ML estimates for known or invented materials:

Q: What does ML-r2SCAN+rVV10 shifted to the HSE06 gap give for C13H14Br2Li (R-3)?
A: The direct optical absorption onset E_onset at 10 μm⁻¹ is 3.74 eV.

Q: What does ML-r2SCAN+rVV10 shifted to the HSE06 gap give for triclinic C10H10Br8N2Pb (No. 2)?
A: The direct optical absorption onset E_onset at 10 μm⁻¹ is 3.46 eV.

Q: What does ML-r2SCAN shifted to the HSE06 gap give for Tl2Cr3O12 (Pbcn)?
A: The direct optical absorption onset E_onset at 10 μm⁻¹ is 3.55 eV.

Q: What does ML-r2SCAN+U shifted to the HSE06 gap give for triclinic FeNiRhSe3O12 (No. 2)?
A: The direct optical absorption onset E_onset at 10 μm⁻¹ is 3.70 eV.

Task: estimate the ML-r2SCAN+rVV10 shifted to the HSE06 gap result for monoclinic Sr2As2Se6 (No. 14).
Answer: direct optical absorption onset E_onset at 10 μm⁻¹ 2.70 eV

Task: estimate the ML-r2SCAN+U shifted to the HSE06 gap result for Na2CrF6 (P-6).
Answer: direct optical absorption onset E_onset at 10 μm⁻¹ 4.91 eV

Q: What does ML-r2SCAN shifted to the HSE06 gap+SOC give for monoclinic AlNOF4 (No. 15)?
A: The direct optical absorption onset E_onset at 10 μm⁻¹ is 4.98 eV.

Q: What does ML-r2SCAN+rVV10 shifted to the HSE06 gap give for tetragonal Sr4ZrAs4 (No. 137)?
A: The direct optical absorption onset E_onset at 10 μm⁻¹ is 2.19 eV.

Task: estimate the ML-r2SCAN shifted to the HSE06 gap result for rhombohedral SrBi2ZrO6 (No. 146).
Answer: direct optical absorption onset E_onset at 10 μm⁻¹ 4.39 eV

Q: What does ML-r2SCAN shifted to the HSE06 gap give for monoclinic Ba3SrHg4F16 (No. 8)?
A: The direct optical absorption onset E_onset at 10 μm⁻¹ is 5.69 eV.

Task: estimate the ML-r2SCAN+rVV10 shifted to the HSE06 gap result for monoclinic Ge10H16Cl5Cu3N4Se2 (No. 15).
Answer: direct optical absorption onset E_onset at 10 μm⁻¹ 3.28 eV

Q: What does ML-r2SCAN+rVV10 shifted to the HSE06 gap give for triclinic C6H4O2N2 (No. 2)?
A: The direct optical absorption onset E_onset at 10 μm⁻¹ is 3.13 eV.

Q: What does ML-r2SCAN shifted to the HSE06 gap give for orthorhombic Gd3BiO6 (No. 19)?
A: The direct optical absorption onset E_onset at 10 μm⁻¹ is 4.45 eV.

Q: What does ML-r2SCAN+U shifted to the HSE06 gap give for Ba2NaLiCa4F16 (P-1)?
A: The direct optical absorption onset E_onset at 10 μm⁻¹ is 4.31 eV.

Q: What does ML-r2SCAN+rVV10 shifted to the HSE06 gap give for ScCd7Ga28As29S10 (R3m)?
A: The direct optical absorption onset E_onset at 10 μm⁻¹ is 2.43 eV.

Task: estimate the ML-r2SCAN shifted to the HSE06 gap+SOC result for Sr3SnOSe4 (Cmcm).
Answer: direct optical absorption onset E_onset at 10 μm⁻¹ 3.24 eV

Q: What does ML-r2SCAN shifted to the HSE06 gap give for monoclinic CsTa(AsO4)2 (No. 12)?
A: The direct optical absorption onset E_onset at 10 μm⁻¹ is 5.59 eV.

Q: What does ML-r2SCAN shifted to the HSE06 gap give for triclinic Ca5Ge3O11 (No. 2)?
A: The direct optical absorption onset E_onset at 10 μm⁻¹ is 6.28 eV.

Q: What does ML-r2SCAN shifted to the HSE06 gap give for monoclinic K2Na4Pd3Br6F12 (No. 3)?
A: The direct optical absorption onset E_onset at 10 μm⁻¹ is 2.78 eV.

Task: estimate the ML-r2SCAN shifted to the HSE06 gap result for trigonal BaZnW2O8 (No. 164).
Answer: direct optical absorption onset E_onset at 10 μm⁻¹ 6.50 eV

Task: estimate the ML-r2SCAN shifted to the HSE06 gap result for rhombohedral BaTiZnBi2O7 (No. 146).
Answer: direct optical absorption onset E_onset at 10 μm⁻¹ 4.38 eV

Q: What does ML-r2SCAN shifted to the HSE06 gap give for monoclinic LiVO3 (No. 15)?
A: The direct optical absorption onset E_onset at 10 μm⁻¹ is 4.89 eV.

Task: estimate the ML-r2SCAN shifted to the HSE06 gap+SOC result for monoclinic SrAgBiSe3 (No. 11).
Answer: direct optical absorption onset E_onset at 10 μm⁻¹ 1.97 eV

Task: estimate the ML-r2SCAN shifted to the HSE06 gap result for NaBaKGeS4 (I-4).
Answer: direct optical absorption onset E_onset at 10 μm⁻¹ 4.52 eV

Q: What does ML-r2SCAN+rVV10 shifted to the HSE06 gap give for rhombohedral Na2ScCdPbBr9 (No. 146)?
A: The direct optical absorption onset E_onset at 10 μm⁻¹ is 4.18 eV.

Task: estimate the ML-r2SCAN+rVV10 shifted to the HSE06 gap result for monoclinic Na2NpSe3 (No. 12).
Answer: direct optical absorption onset E_onset at 10 μm⁻¹ 2.54 eV

Task: estimate the ML-r2SCAN shifted to the HSE06 gap result for rhombohedral Li16Ta2ON8 (No. 148).
Answer: direct optical absorption onset E_onset at 10 μm⁻¹ 5.05 eV

Q: What does ML-r2SCAN+U shifted to the HSE06 gap give for tetragonal BaCo2GeO6 (No. 139)?
A: The direct optical absorption onset E_onset at 10 μm⁻¹ is 4.09 eV.

Task: estimate the ML-r2SCAN+rVV10 shifted to the HSE06 gap result for orthorhombic S12H24As3 (No. 43).
Answer: direct optical absorption onset E_onset at 10 μm⁻¹ 4.27 eV

Task: estimate the ML-r2SCAN+rVV10 shifted to the HSE06 gap result for orthorhombic Rb4Ni2BiAs (No. 38).
Answer: direct optical absorption onset E_onset at 10 μm⁻¹ 1.95 eV

Q: What does ML-r2SCAN+rVV10 shifted to the HSE06 gap give for tetragonal Ra2Sr2P2O (No. 111)?
A: The direct optical absorption onset E_onset at 10 μm⁻¹ is 2.60 eV.

Task: estimate the ML-r2SCAN shifted to the HSE06 gap result for monoclinic ZrTiIr2As2 (No. 6).
Answer: direct optical absorption onset E_onset at 10 μm⁻¹ 2.33 eV